Surrogate-model predictions

estimated r²SCAN+rVV10 gives a face-centered cubic Pd(111)/orthorhombic Ni2Si(001) stack an ideal work of separation (W_sep) of 4.55 J m⁻².
estimated r²SCAN+rVV10 gives a pyrochlore Bi2Ir2O7(111)/cubic PbSe(111) stack (remark: this method failed a lab check: work of separation) an ideal work of separation (W_sep) of 0.75 J m⁻².
estimated r²SCAN+rVV10 gives a rhombohedral ZnTiO3(0001)/rhombohedral MoS2(0001) stack an ideal work of separation (W_sep) of 0.62 J m⁻².
estimated r²SCAN+rVV10 gives an antifluorite Ir2P(110)/orthorhombic GdScO3(100) stack (remark: this method failed a lab check: work of separation) an ideal work of separation (W_sep) of 1.91 J m⁻².
estimated r²SCAN+rVV10 gives P-3m1 PdTe2(0001) on P63/mmc MoS2(0001) (remark: this method failed a lab check: work of separation) an ideal work of separation (W_sep) of 0.32 J m⁻².
estimated r²SCAN+rVV10 gives a cubic LaPd3(100)/cubic GaSb(100) stack (remark: this method failed a lab check: work of separation) an ideal work of separation (W_sep) of 2.88 J m⁻².
estimated r²SCAN+rVV10 gives a hexagonal Tc(10-10)/tetragonal Ba4As2O(110) stack (remark: this method failed a lab check: work of separation) an ideal work of separation (W_sep) of 1.53 J m⁻².
estimated r²SCAN+rVV10 gives TiAl-terminated antiperovskite-structured Ti3AlN(111) with a Pb(001) overlayer (remark: this method has passed no lab check, and failed one on pairs that react) a separation work of 1.92 J m⁻².
estimated r²SCAN+rVV10 gives P21212 Pd7Se4(110) on I-42d ZnGeP2(101) (remark: this method failed a lab check: work of separation) an ideal work of separation (W_sep) of 1.77 J m⁻².
estimated r²SCAN+rVV10 predicts that a rhombohedral AlF3(0001)/rhombohedral KLaTe2(01-12) stack has an ideal work of separation (W_sep) of 1.04 J m⁻².
estimated r²SCAN+rVV10 gives P6/mmm YB2(10-11) on Cmcm VB(010) an ideal work of separation (W_sep) of 3.94 J m⁻².
estimated r²SCAN+rVV10 gives aluminium diboride-structured YB2(10−11) with a Rh(111) overlayer (remark: this method has passed no lab check, and failed one on pairs that react) a separation work of 4.25 J m⁻².
estimated r²SCAN+rVV10 gives a cubic ZnSe(110)/cubic RuSi(110) stack an ideal work of separation (W_sep) of 1.16 J m⁻².
estimated r²SCAN+rVV10 predicts that a rhombohedral Pt2Te3(0001)/α-Ti2Se(010) stack has an ideal work of separation (W_sep) of 1.52 J m⁻².
estimated r²SCAN+rVV10 predicts that I4/mcm Cr5B3(101) on Fd-3m Ge(110) (remark: this method failed a lab check: work of separation) has an ideal work of separation (W_sep) of 3.4 J m⁻².
estimated r²SCAN+rVV10 predicts that a tetragonal Nb21S8(100)/tetragonal Nb4O5(101) stack has an ideal work of separation (W_sep) of 2.59 J m⁻².
estimated r²SCAN+rVV10 gives Fm-3m Co2MnSi(110) on Pm-3m ScRh3(100) an ideal work of separation (W_sep) of 4.5 J m⁻².
estimated r²SCAN+rVV10 predicts that a pyrochlore Bi2Ir2O7(111)/CaF2-type NiSi2(111) stack has an ideal work of separation (W_sep) of 3.33 J m⁻².
estimated r²SCAN+rVV10 gives I4/mcm Ta5Ge3(110) on Pnma Nb2C(100) an ideal work of separation (W_sep) of 4.67 J m⁻².
estimated r²SCAN+rVV10 predicts that Cmcm TaB(111) on Fm-3m Co(111) has an ideal work of separation (W_sep) of 4.65 J m⁻².
estimated r²SCAN+rVV10 gives a trigonal Pr2O2S(01-11)/cotunnite-type BaH2(100) stack an ideal work of separation (W_sep) of 0.94 J m⁻².
estimated r²SCAN+rVV10 gives an orthorhombic YGe(010)/hexagonal V2AlC(10-10) stack an ideal work of separation (W_sep) of 1.87 J m⁻².
estimated r²SCAN+rVV10 predicts that a tetragonal CuAl2(101)/tetragonal Ba2PbO4(110) stack (remark: this method failed a lab check: work of separation) has an ideal work of separation (W_sep) of 2.39 J m⁻².
estimated r²SCAN+rVV10 predicts that a tetragonal Pt2Si(100)/orthorhombic BaZnOS(010) stack (remark: this method failed a lab check: work of separation) has an ideal work of separation (W_sep) of 1.2 J m⁻².
estimated r²SCAN+rVV10 predicts that a WC-type ZrTe(10-10)/monoclinic CoGe(100) stack has an ideal work of separation (W_sep) of 1.02 J m⁻².
estimated r²SCAN+rVV10 predicts that a monoclinic Ni5Ge3(100)/cubic CdTe(110) stack (remark: this method failed a lab check: work of separation) has an ideal work of separation (W_sep) of 1.33 J m⁻².
estimated r²SCAN+rVV10 gives Pnma NiSi(111) on F-43m YNiSb(110) (remark: this method failed a lab check: work of separation) an ideal work of separation (W_sep) of 2.69 J m⁻².
estimated r²SCAN+rVV10 predicts that an orthorhombic Nb3B4(001)/polar orthorhombic ZrO2(100) stack (remark: this method failed a lab check: work of separation) has an ideal work of separation (W_sep) of 2.5 J m⁻².
estimated r²SCAN+rVV10 gives a cubic CaO(100)/monoclinic Ag2SiS3(001) stack an ideal work of separation (W_sep) of 0.68 J m⁻².
estimated r²SCAN+rVV10 gives a double perovskite Ca3WO6(001)/orthorhombic Sb2Se3(100) stack an ideal work of separation (W_sep) of 0.59 J m⁻².
estimated r²SCAN+rVV10 predicts that Fe(110) on LaGaO3(120) (orthorhombic perovskite structure) (remark: this method failed a lab check: a work of adhesion's change between two substrates) has a separation work of 1.65 J m⁻².
estimated r²SCAN+rVV10 gives Pnma IrSi(010) on R-3m RbErO2(10-14) (remark: this method failed a lab check: work of separation) an ideal work of separation (W_sep) of 1.19 J m⁻².